Learned estimates of DFT results for materials that may not exist (not first-principles results).

BaMg2As2(10-11) [P-3m1]/SiO2(10-10) [P3221] by ML-r²SCAN+rVV10 (remark: this method failed a lab check) → work of separation 1.7 J/m²